Calculated results with some random noise added

Calculations on the B-Al pair (B_C–Al_Si) in 3C-SiC [F-43m] with approximate HSE06 (remark: Al_Si(0) may not be converged) yield a binding energy (positive if they attract) (between neutral defects) of 1.21 eV.
Calculations on vacancy-assisted diffusion of substitutional Pt on Ni sites in orthorhombic NiSi with approximate r²SCAN yield a migration barrier (along [0 1 0]) of 2.82 eV.